Surrogate-model predictions

We ran ML-estimated r2SCAN+rVV10 on cubic YPd3 (100) on top of cubic Co (100) and found that its W_sep is 3.4 J/m^2.
We ran ML-estimated r2SCAN+rVV10 on cubic YPd3 (100) on top of cubic Cu (110) and found that its W_sep is 3.3 J/m^2.